{"compound": "Al0.25Ga0.75As0.75P0.25/Al0.3125Ga0.6875As0.625P0.25Sb0.125 on Si(001)", "method": "ML-HSE06 + spin-orbit coupling", "remark": "this method failed a lab check", "E_v(Al0.25Ga0.75As0.75P0.25) - E_v(Al0.3125Ga0.6875As0.625P0.25Sb0.125) [eV]": -0.23}
{"compound": "ZnSe0.5Te0.5/In0.5625Ga0.4375As0.8125P0.1875 on GaAs(001)", "method": "ML-HSE06 + spin-orbit coupling", "remark": "this method failed a lab check", "E_v(ZnSe0.5Te0.5) - E_v(In0.5625Ga0.4375As0.8125P0.1875) [eV]": -0.25}